At the ML-r2SCAN meta-GGA level, HfTiCu2Ge4 in P4mm shows a wavelength of the reflectance dip of 436 nm.

According to ML-r2SCAN meta-GGA, YON in No. 150 has a hole Fröhlich parameter αh of 3.7.

At the ML-r²SCAN+U level, Fe2Cr2O9 in C2/m shows a maximum ωLO(Γ) of 1060 cm-1.

At the ML-r2SCAN meta-GGA level, Al2Ag in No. 63 shows an elastic constant C66 of 40.6 GPa.

According to ML-r2SCAN meta-GGA, NiScSi in No. 139 has an optical absorption per unit volume of a small spherical particle in water between 400 and 700 nm of 18.0 μm²/μm³.

At the ML-r2SCAN meta-GGA level, CaMg2In2N4 in Cm (at 300 K) shows a frequency below which phonons contribute 50% of κL of 63.7 cm-1.

According to ML-r2SCAN meta-GGA, IrSnIn4Mg4La in No. 8 has an unscreened Drude plasma frequency ħω_p of 3.70 eV.

According to ML-r²SCAN+rVV10, TiSe2(0001)/Sr3SiO(001), lattice match 2 has an interface dipole barrier of 3.36 eV.

According to ML-r2SCAN meta-GGA, Sn3Ta2Ti4C3 in No. 15 has a density of states at the Fermi level of 0.460 per eV per atom.

At the ML-r2SCAN meta-GGA level, WCuO4 in No. 65 shows a TD of 447 K.

At the ML-r2SCAN meta-GGA level, SnBeCu2Te4 in No. 121 shows an elastic constant C66 of 35.7 GPa.

According to ML-r2SCAN meta-GGA, Ir2PdSi9 in No. 123 has an ε2 at 3 eV excluding the intraband (Drude) term of 16.3.

At the ML-r²SCAN+rVV10 level, Li(100)/Cu(110), lattice match 4 shows a smallest cross-interface atomic separation of 2.44 Å.

According to ML-r2SCAN meta-GGA, Al2SrSi2O8 in No. 15 has a valence-band density-of-states effective mass of 11.7 m₀.

According to ML-r²SCAN+U shifted to the HSE06 gap, PbNi2GeO6 in R3 has an estimated offset of the absorption onset above the band gap of 0.468 eV.

According to ML-r2SCAN meta-GGA, Sr3Au2Sn3 in Cmcm has an optical absorption per unit volume of a small spherical particle in water between 400 and 700 nm of 16.5 μm²/μm³.